ML estimates (not simulated directly):

| Crystal | Theory | Interface energy per unit area [J/m^2] |
|---|---|---|
| Si(001)–Pt₂Ga₃ interface, with P segregation | ML-DFT (r2SCAN) | 0.57 |
| 3C-SiC(001)–PtSn₄ interface | ML-DFT (r2SCAN) | 1.43 |
| FeGe on Si(111) | ML-DFT (r2SCAN) | 1.14 |
| Ti5Ge3 on AlN(000-1) | ML-DFT (r2SCAN) | 2.32 |